Estimates, from a fitted model

# ML-estimated Debye temperature [kelvin]; ML-estimated melting temperature T_m [K]
NaCu₃Mo₄O₁₂ 520 1400
Co₂Ag₆Te₅ 150 930
Ru₀.₁₂Rh₀.₈₈ 480 2100
LaInS₃ 280 1500
Ir₀.₉₇Pt₀.₀₃Te₂ 210 1500
HfNbNi 270 1700
Lu₀.₄₆Sc₀.₅₄MnSi 400 1700
Re₄P₇ 510 1900
Sr₃(BeAs₂)₂ (C2/m) 300 1600
HfNbV (Im-3m) 210 1900
YbIn₂As₂ 230 1300
DyGaN3 460 1600
NiSbPd 260 1300
YPdP 320 1900
CaFe₂Se₂O 260 1400
Fe₀.₈₂Ni₀.₁₈ 420 1600
SmZn₃W₂ 310 1600
Cs0.94K0.06N3 180 640
YSi₃Au₅ 220 1300
Sr5Li4Bi5 190 1300
W5Bi3 210 1700
Ho₀.₇₅Er₀.₂₅ 190 1600
HoAs₂Sb₂₀ 210 810
Gd₃Mn₄ 250 1300
GdSn₆Os₄ 270 1800
NbMnTiV (Im3̄m) 350 1700
Dy₂PdS₄ 280 1700
MgSi₂(BS₄)₂ (Pnma) 360 1100
Mo₄SbGe₃ 410 1800
Ta₂V₃.₄Si₀.₆ 370 2200
Na₂WO₃ (C2/m) 420 1400
Hf₂Os₁₂P₇ 350 2200